A fitted model's guesses for known or invented materials:

Within ML-r²SCAN, amorphous Zr31As29Te37Se3 (remark: a learned potential made the glass) is found to have a static relative permittivity ε_r of 22.5.
Within ML-r²SCAN, non-crystalline aluminum sodium hafnium oxide (Na/(Al+Na+Hf) = 0.18, Hf/(Al+Na+Hf) = 0.16) (remark: a learned potential made the glass) is found to have a static relative permittivity ε_r of 9.7.
non-crystalline Se-Ba (35 at.% Ba, balance Se) was studied in ML-r²SCAN (remark: a learned potential made the glass), where its static relative permittivity ε_r equals 15.8.
non-crystalline scandium hafnium zirconium aluminum oxide (Hf/(Sc+Hf+Zr+Al) = 0.29, Zr/(Sc+Hf+Zr+Al) = 0.22, Al/(Sc+Hf+Zr+Al) = 0.2) was studied in ML-r²SCAN (remark: a learned potential made the glass), where its static relative permittivity ε_r equals 18.7.
Within ML-r²SCAN, non-crystalline hafnium aluminum silicon oxide (Hf0.8Al0.11Si0.09O1.945) (remark: a learned potential made the glass) is found to have a static relative permittivity ε_r of 16.3.
Within ML-r²SCAN, amorphous Zr78La17Ta5 oxynitride with 25% N (remark: a learned potential made the glass) is found to have a static relative permittivity ε_r of 26.9.
amorphous Si29Ge12S36Se23 was studied in ML-r²SCAN (remark: a learned potential made the glass), where its static relative permittivity ε_r equals 7.07.
non-crystalline zirconium lead gallium oxide (Pb/(Zr+Pb+Ga) = 0.22, Ga/(Zr+Pb+Ga) = 0.16) was studied in ML-r²SCAN (remark: a learned potential made the glass), where its static relative permittivity ε_r equals 21.7.
Within ML-r²SCAN, non-crystalline SiB0.103N0.368 (2.474 g/cc) (remark: a learned potential made the glass) is found to have a static relative permittivity ε_r of 15.4.
Within ML-r²SCAN, non-crystalline barium aluminum oxide (Ba0.79Al0.21O1.105) (remark: a learned potential made the glass) is found to have a static relative permittivity ε_r of 16.5.
Within ML-r²SCAN, amorphous Al80Ge14La6 oxide (remark: a learned potential made the glass) is found to have a static relative permittivity ε_r of 9.9.
non-crystalline LaSiON (34.9 at.% La, 8.7 at.% Si, 29.9 at.% O and 26.5 at.% N) was studied in ML-r²SCAN (remark: a learned potential made the glass), where its static relative permittivity ε_r equals 26.5.
non-crystalline hafnium aluminum magnesium oxide (Hf0.76Al0.14Mg0.1O1.83) was studied in ML-r²SCAN (remark: a learned potential made the glass), where its static relative permittivity ε_r equals 17.3.
Within ML-r²SCAN, non-crystalline Al-Se (38 at.% Se, balance Al) (remark: a learned potential made the glass) is found to have a static relative permittivity ε_r of 10.9.
Within ML-r²SCAN, amorphous Si78Y16Al6 oxynitride with 59% N (remark: a learned potential made the glass) is found to have a static relative permittivity ε_r of 9.5.
non-crystalline silicon boron potassium oxide (B/(Si+B+K) = 0.34, K/(Si+B+K) = 0.24) was studied in ML-r²SCAN (remark: a learned potential made the glass), where its static relative permittivity ε_r equals 5.06.
amorphous Zn39Si34Sn27 oxide was studied in ML-r²SCAN (remark: a learned potential made the glass), where its static relative permittivity ε_r equals 9.9.
non-crystalline tin indium germanium zinc oxide (In/(Sn+In+Ge+Zn) = 0.22, Ge/(Sn+In+Ge+Zn) = 0.21, Zn/(Sn+In+Ge+Zn) = 0.16) was studied in ML-r²SCAN (remark: a learned potential made the glass), where its static relative permittivity ε_r equals 13.7.
Within ML-r²SCAN, non-crystalline HfAlScZrON (23.2 at.% Hf, 5.6 at.% Al, 4.9 at.% Sc, 3.7 at.% Zr, 48.8 at.% O and 13.8 at.% N) (remark: a learned potential made the glass) is found to have a static relative permittivity ε_r of 20.7.
non-crystalline indium germanium oxide (In0.77Ge0.23O1.615) was studied in ML-r²SCAN (remark: a learned potential made the glass), where its static relative permittivity ε_r equals 14.5.
amorphous Nb78Ba22 oxynitride with 71% N was studied in ML-r²SCAN (remark: a learned potential made the glass), where its static relative permittivity ε_r equals 26.0.
Within ML-r²SCAN, non-crystalline indium gallium silicon oxide (Ga/(In+Ga+Si) = 0.18, Si/(In+Ga+Si) = 0.07) (remark: a learned potential made the glass) is found to have a static relative permittivity ε_r of 14.6.
Within ML-r²SCAN, amorphous Ta56La19Ge13Ba12 oxide (remark: a learned potential made the glass) is found to have a static relative permittivity ε_r of 16.9.
non-crystalline SiZrSrAlON (21.1 at.% Si, 8.9 at.% Zr, 4.1 at.% Sr, 3 at.% Al, 52.3 at.% O and 10.7 at.% N) was studied in ML-r²SCAN (remark: a learned potential made the glass), where its static relative permittivity ε_r equals 9.5.